Estimates for ideal, clean interfaces

trigonal Sb2Te(0001) on a bcc V(111) substrate was studied in estimated r²SCAN+rVV10, where its ideal work of separation (W_sep) equals 3.03 J m⁻². Within estimated r²SCAN+rVV10, tetragonal Nb3Si(100) on a tetragonal RbAlF4(001) substrate (remark: this method failed a lab check: work of separation) is found to have an ideal work of separation (W_sep) of 0.52 J m⁻².